## cubic RbGeI3(100) with a monoclinic GeS2(001) overlayer
ML-r2SCAN+rVV10 with HSE06 band edges results
valence offset (film less substrate): -2.7 eV